Surrogate-model predictions

bulk hexagonal BN, O at a N site paired with an extra, interstitial Ni atom | ML-predicted HSE06 | binding energy of the pair in charge state 0 1.71 eV
hexagonal La2O3, Cu_i defect adjacent to the C-on-O substitution | ML-estimated HSE06 | pair binding energy (C_O(-1) + Cu_i(+1) → C_O–Cu_i(0)) 1.04 eV
crystalline InGaZnO4, with Ga and Zn ordered in rows, Li substituting for Zn directly beside Fe on the Ga sublattice | estimated HSE06 | energy gain upon Fe_Ga(0) + Li_Zn(-1) → Fe_Ga–Li_Zn(-1) 0.04 eV
wurtzite ZnO [P63mc], sulfur on the oxygen site paired with a sodium atom at an interstitial site | estimated HSE06 | binding energy for S_O(0) + Na_i(+1) → S_O–Na_i(+1) 0.11 eV
wurtzite AlN, B-on-Al substitution and the Mn_Al substitutional defect on neighbouring sites | ML-HSE06 | Fermi-level-dependent binding energy at the conduction band's bottom 0.2 eV
3C-SiC, nearest-neighbor pair of a Si vacancy and Cl substituting for C | estimated HSE06 | complex binding energy with E_F at the valence band's top 2.94 eV
α-quartz GeO2, complex of Mg at a Ge site and Ta at a Ge site | surrogate HSE06 | neutral-state association energy 4 eV
diamond (C), As_C-Cr_i complex | ML-HSE06 | complex binding energy with E_F at mid-gap -0.18 eV